Approximate values from a learned model:

ML-HSE06+D3 run on CuAlBi2P4 (space group I-42m) (remark: without LO-TO splitting) finished: top zone-centre optical mode = 419 cm⁻¹
ML-r2SCAN run on TaIrSb (space group F-43m) finished: G-modulus = 46.4 GPa
ML-r2SCAN run on Rh in the Al matrix (T = 500 K) finished: grain-boundary segregation free energy ΔG_seg = -0.51 eV
ML-r2SCAN run on LaTh2Sc (space group P4/mmm) (remark: without LO-TO splitting) finished: top zone-centre optical mode = 163 cm⁻¹
ML-r2SCAN+rVV10 run on Mn3Zn (space group P6/mmm) finished: average linear thermal expansion coefficient at 300 K = 15.8 10⁻⁶/K
ML-r2SCAN+U run on La2ScTiO6 (space group P21/c), (100) surface finished: ionization energy = 3.08 eV
an ML model of a dielectric-dependent hybrid + SOC run on β-Al0.5In0.25Ga1.25O3/β-AlIn0.25Ga0.75O3 grown on β-Ga2O3(010) (remark: this method failed a lab check) finished: conduction band discontinuity ΔE_c (positive if higher in the second layer) = 0.40 eV
ML-r2SCAN run on BiSbS3 (space group R3m) finished: G-modulus = 14.9 GPa
ML-r2SCAN with hybrid band edges run on a-P0.9Ga0.1O2.4/GaN gate stack (remark: a learned potential made the glass; this method failed a lab check) finished: conduction band offset (barrier for electrons) = 4.70 eV
ML-r2SCAN run on Ru7As8 (space group R3) finished: E_f = -0.30 eV per atom
ML-r2SCAN+rVV10 run on monolayer PtS2 on Ta2Se finished: unrelaxed W_sep = 0.38 J m⁻²
ML-r2SCAN+rVV10 with HSE06 band edges run on GeSnO3 (space group P21/m), N substitutional on O, in the growth that favours it most (remark: further charges may be stable) finished: formation energy for E_F in the middle of the band gap = 1.57 eV
ML-r2SCAN+rVV10 run on amorphous As19Ge36Se45 (remark: a learned potential made the glass) finished: volumetric mass density = 4.63 g/cm^3
ML-PBEsol run on Co3Al4 (space group Ia-3d) finished: electrical resistivity at 300 K = 11.9 μΩ-cm
ML-r2SCAN run on Ti2ZrCu9 (space group P4/mmm) finished: intraband plasma frequency = 3.53 eV
an ML model of the study of adsorption in HSE06 (starting from r2SCAN's structures) run on Sr6Mg4In (space group Immm), (001) facet finished: H adsorption energy (HSE06) = -0.65 eV
ML-r2SCAN run on amorphous SiO2/HfO2 gate stack with 75% Cs–25% Al oxide dipole layer (remark: a learned potential made the glass; this method failed a lab check; the HfO2 is largely crystalline) finished: ΔV_th = -1.750 V
ML-r2SCAN run on YRh5 on ZnS(001) finished: interfacial energy = -0.54 J m⁻²
ML-HSE06 + SOC run on AlAs0.6875Sb0.3125/In0.4375Ga0.5625As grown on InP(001) (remark: this method failed a lab check) finished: conduction band discontinuity ΔE_c (positive if higher in the second layer) = -0.74 eV
ML-r2SCAN with HSE06's shift run on melt-quenched amorphous Te-Ag-Ge-Sb (31 at.% Ag, 11 at.% Ge and 11 at.% Sb, balance Te) (remark: a learned potential made the glass; this method failed a lab check) finished: estimated Tauc band gap = 0.55 eV
ML-r2SCANh run on LaTa7O19 (space group Ibam) finished: estimated bandgap energy = 4.04 eV
ML-r2SCAN run on Pb4In2N (space group I41/amd) finished: E_f = 0.08 eV per atom
ML-r2SCAN run on Ni3Sn4 on Si(110), with segregated Sc finished: interfacial energy = 0.28 J m⁻²
ML-r2SCAN+rVV10 run on NaHg2BSe4 (space group I-4), neutral Se vacancy, Se-rich finished: E_form = 1.44 eV
ML-r2SCAN with HSE06 band edges run on ErAs on O-terminated diamond(110) (remark: this method failed a lab check; 4f levels left out) finished: n-type Schottky barrier = 3.36 eV
ML-r2SCAN with HSE06 band edges run on RhBi2 on AlN(10-10) (remark: this method failed a lab check) finished: n-type Schottky barrier = 3.03 eV
ML-HSE06 run on MgPt3S6 (space group Cmmm), S vacancy (remark: further charges may be stable) finished: (0/1−) defect level above the top of the valence band = 0.69 eV
ML-HSE06 run on ZnAlMoF6 (space group P-31c) finished: optical permittivity ε_opt = 2.42
ML-HSE06 run on CsCoO2 (space group Cmc21) finished: optical permittivity ε_opt = 3.82
ML-r2SCAN run on HfRu on Ge(001) finished: interfacial energy = 1.13 J m⁻²
ML-PBEsol + SOC run on LiCu (space group P6/mmm) finished: electrical resistivity at 300 K = 8.3 μΩ-cm
ML-r2SCAN+rVV10 run on Nb3CuSn4F24 (space group P-1) finished: E_f = -2.90 eV per atom